Surrogate-model predictions

ML-predicted DFT-HSE06 run on baddeleyite-type HfO₂, Nb_Hf–Niᵢ finished: pairing energy ((Nb_Hf-Niᵢ)•• formed from Nb_Hf• + Niᵢ•, positive if bound) = -0.11 eV